Predictions of a model fitted to DFT for known or invented materials (not first-principles results):

ML-r²SCAN predicts that Sn3NbRh4Sr2 in P-4m2 has a reflectance (633 nm) of 50.4 %.
ML-r²SCAN gives Cu2MoB6 in P6/mmm a reflectance (633 nm) of 50.4 %.
ML-r²SCAN predicts that LiPdBa3 in P21/m has a reflectance (633 nm) of 54.8 %.
ML-r²SCAN gives Sc2GeS in Pmmn a reflectance (633 nm) of 43.7 %.
ML-r²SCAN+rVV10 predicts that SrTe3As3P2 in R-3m has a reflectance (633 nm) of 48.1 %.
ML-r²SCAN+rVV10 gives Bi2AuZr4 in R-3m a reflectance (633 nm) of 48.7 %.
ML-r²SCAN predicts that Sn4Pd2Rh in R-3m has a reflectance (633 nm) of 55.7 %.
ML-r²SCAN gives HfZrSbAs in P-6m2 a reflectance (633 nm) of 46.7 %.
ML-r²SCAN predicts that BaAu4BiP2 in P4/mmm has a reflectance (633 nm) of 48.9 %.
ML-r²SCAN predicts that RhMo2V3 in P4/mmm has a reflectance (633 nm) of 67.0 %.
ML-r²SCAN predicts that Rh3NiLa2Si4 in P-4m2 has a reflectance (633 nm) of 50.7 %.
ML-r²SCAN predicts that Sn3RhZr12 in P4/mbm has a reflectance (633 nm) of 58.4 %.